| Crystal | Space group | Method | Spin splitting Δ<sub>CB</sub> [meV] |
|---|---|---|---|
| C12H9F2IN2Zn | P-1 | ML-r²SCAN + SOC | 0 |